Q: What does ML-r2SCAN give for the (110) surface of monoclinic potassium erbium tungstate (KErW2O8) (C2/c) (from the bulk band edges) (remark: 4f levels left out)?
A: The ionization potential is 7.24 eV.

Task: estimate the ML-r2SCAN+rVV10 result for the (11-21) surface of Sr3Lu3BiO9 (P321) (from the bulk band edges).
Answer: ionization potential 4.50 eV

Q: What does ML-r2SCAN give for the (110) surface of CaAl2O4 (P4122) (from the bulk band edges)?
A: The ionization potential is 5.86 eV.

Q: What does ML-HSE06 give for orthorhombic Cu2ZnGeSe2S2 (101) (Fmm2) (from the bulk band edges)?
A: The ionization potential is 5.83 eV.

Q: What does ML-HSE06 give for monoclinic KAl2SbO6 (001) (C2/m) (from the bulk band edges)?
A: The ionization potential is 5.33 eV.

Q: What does ML-HSE06 give for the (101) surface of Y3CuAgF12 (P1) (from the bulk band edges)?
A: The ionization potential is 8.16 eV.

Q: What does ML-r2SCAN give for the (001) surface of monoclinic calcium metaniobate (CaNb2O6) (P2_1/c) (from the bulk band edges)?
A: The ionization potential is 7.42 eV.

Q: What does ML-HSE06 give for the (20-21) surface of trigonal gallium trichloride (GaCl3) (P-31m) (from the bulk band edges)?
A: The ionization potential is 9.30 eV.

Q: What does ML-HSE06 give for monoclinic CaPbGeO5 (010) (C2/c) (from the bulk band edges)?
A: The ionization potential is 8.18 eV.

Task: estimate the ML-HSE06 result for orthorhombic RaLaNaSe3 (010) (Cmcm) (from the bulk band edges).
Answer: ionization potential 4.18 eV

Task: estimate the ML-HSE06 result for tetragonal Lu2WO6 (101) (I-42m) (from the bulk band edges).
Answer: ionization potential 7.90 eV

Task: estimate the ML-HSE06 result for orthorhombic ZnP (010) (Pbca) (from the bulk band edges).
Answer: ionization potential 5.07 eV

Q: What does ML-r2SCAN give for triclinic TlPd2S3 (01-2) (P1) (from the bulk band edges)?
A: The ionization potential is 5.46 eV.

Task: estimate the ML-r2SCAN result for the (112) surface of tetragonal calcium molybdate (CaMoO4) (I4_1/a) (from the bulk band edges).
Answer: ionization potential 7.87 eV

Task: estimate the ML-HSE06 result for the (001) surface of BiAl(AcO3)2 (C2) (from the bulk band edges).
Answer: ionization potential 4.54 eV

Task: estimate the ML-r2SCAN result for orthorhombic K2ZnGe2O6 (310) (C222_1) (from the bulk band edges).
Answer: ionization potential 6.56 eV

Q: What does ML-HSE06 give for rhombohedral Ag3RuCl6 (0001) (R3) (from the bulk band edges)?
A: The ionization potential is 7.02 eV.

Task: estimate the ML-HSE06 result for orthorhombic YGaO3 (100) (Pnma) (from the bulk band edges).
Answer: ionization potential 7.79 eV

Task: estimate the ML-r2SCAN+U result for the (110) surface of CaAlO2 (Pbam) (from the bulk band edges).
Answer: ionization potential 3.20 eV

Task: estimate the ML-r2SCAN result for orthorhombic La2MgZnSe5 (010) (Cmc2_1) (from the bulk band edges).
Answer: ionization potential 5.87 eV

Q: What does ML-r2SCAN+rVV10 give for the (10-11) surface of Mg3Bi2 (P-3m1) (from the bulk band edges)?
A: The ionization potential is 3.84 eV.

Task: estimate the ML-HSE06 result for the (001) surface of TlCdCl3 (Pnma) (from the bulk band edges).
Answer: ionization potential 7.01 eV

Task: estimate the ML-r2SCAN result for the (211) surface of LaTaO4 (I41/a) (from the bulk band edges).
Answer: ionization potential 7.42 eV

Task: estimate the ML-HSE06 result for the (1-11) surface of SrCa2PbSe4 (P1) (from the bulk band edges).
Answer: ionization potential 4.95 eV